| compound | space group | case | method | remark | result |
|---|---|---|---|---|---|
| HfRhGe | Pnma | - | ML-r²SCAN | - | electrical resistivity at 300 K 83 μΩ-cm |
| Co5Ni4Ge5 | Immm, no. 71 | V(Ni)^×, Ni-rich regime | ML-r²SCAN | - | energy of formation 0.47 eV |
| IrO2(110)/MoSSe monolayer (Se side down) | - | - | ML-r2SCAN+rVV10 with HSE06 band edges | this method failed a lab check | electron barrier height 1.71 eV |
| CuAl on GaN(000-1) | - | - | ML-r²SCAN | - | interfacial energy per unit area (γ_int) 0.27 J/m^2 |